Approximate values from a learned model for materials that may not exist.

When Cr at infinite dilution in Ir (iridium) in Fm-3m is calculated with ML-r2SCAN, the solution energy relative to the elemental solute is -0.88 eV.

We ran ML-r2SCAN on In at infinite dilution in W (wolfram) in Pm-3n and found that its solution energy relative to the elemental solute is 1.91 eV.

When Ga at infinite dilution in type-VIII clathrate elemental tin is calculated with ML-r2SCAN, the solution energy relative to the elemental solute is 0.19 eV.

We ran ML-r2SCAN on Rh at infinite dilution in Re (rhenium) in P63/mmc and found that its solution energy relative to the elemental solute is -0.47 eV.

We ran ML-r2SCAN on Ti at infinite dilution in fcc copper and found that its solution energy relative to the elemental solute is 0.26 eV.

We ran ML-r2SCAN on a dilute Sr solute in Zn in Fm-3m and found that its solution energy relative to the elemental solute is 1.08 eV.

When Au at infinite dilution in Mo (molybdenum) in Im-3m is calculated with ML-r2SCAN, the solution energy relative to the elemental solute is 1.25 eV.